Estimated by a model fitted to DFT

ML-predicted HSE06 hybrid DFT gives a pair made of substitutional carbon on the oxygen site and substitutional copper on the hafnium site (C(O)–Cu(Hf)) in monoclinic HfO2 a pair binding energy for C(O)^+1 + Cu(Hf)^-2 → (C(O)-Cu(Hf))^-1 (energy cost of separating the pair) of 3.27 eV.